Surrogate-model predictions

formula & method & remark & result \\
\hline
orthorhombic Sr3Sn2O7(100) covered by cubic Pt(100) & surrogate r2SCAN+rVV10 & this method failed a lab check: work of separation & interface separation energy 1.25 J/m² \\
P63/mmc Tl(10-10) on P-3m1 Co2AlSi2(01-11) & surrogate r2SCAN+rVV10 & - & interface separation energy 1.27 J/m² \\
rhombohedral RbTbS2(10-14) covered by tetragonal NbPd3(112) & surrogate r2SCAN+rVV10 & this method failed a lab check: work of separation & interface separation energy 1.39 J/m² \\
tetragonal Sn(110) covered by cubic SmRh(111) & surrogate r2SCAN+rVV10 & - & interface separation energy 2.78 J/m² \\
cubic Na2O(110) covered by orthorhombic RuB2(110) & surrogate r2SCAN+rVV10 & this method failed a lab check: work of separation & interface separation energy 2.48 J/m² \\
orthorhombic SrZnO2(101) covered by rhombohedral AgScO2(01-12) & surrogate r2SCAN+rVV10 & - & interface separation energy 1.32 J/m² \\
Ta2Si(112) (CuAl2 structure)–Pb(111) interface & surrogate r2SCAN+rVV10 & this method has passed no lab check, and failed one on pairs that react & work of interfacial separation per unit area 2 J/m² \\
F-43m AlSb(110) on Pm-3m RbCaF3(110) & surrogate r2SCAN+rVV10 & - & interface separation energy 1.13 J/m² \\